Estimates, from a fitted model

For each compound: ML-estimated band gap [eV]; ML-estimated bulk modulus [GPa]
MgTa1.9Nb0.1O6 is 4.2 201
Lu2MnCuO6 (P21/c) is 1.3 180
RbNb3(SeO6)2 is 3.5 57
CdGaSbTe is 1.0 49.5
Sr2N0.95O0.05F is 2.4 65
Gd2MgHfO6 is 5.9 158
RbPd2I5 is 1.2 12.9
Ho0.08Sm0.92SI is 2.9 27.8
Ag3Na2Te4Y is 1.3 35.7
Br3CoO12Pr2 is 2.9 57
ClFe2LaO4 is 2.0 103
CrS3 is 1.1 48.6
Bi0.76Sb1.24Te3 is 0.15 38.5
Ge2Li2MgSrZn is 0.8 46.6
CsAu0.92Pd0.08 is 1.9 15.4
C0.94O0.06 is 1.8 99